Machine-learning estimates, not calculations

compound & symmetry & case & functional & energy released by the reaction Ba_Hf(0) + Te_O(+4) → Ba_Hf–Te_O(+4) [eV] \\
\hline
monoclinic HfO2 & P21/c & Te substituting for O beside a Ba atom occupying a Hf site & ML-predicted HSE06 & 3.94 \\